Formula	Symmetry	Functional	Result
Pd3Ga2As	Cmc2_1	ML-r2SCAN	interband part of Im ε(ω) at a photon energy of 1 eV 39.3
Ga2Be17	P6_3/mmc	ML-r2SCAN	real part of the dielectric function at 633 nm -8.3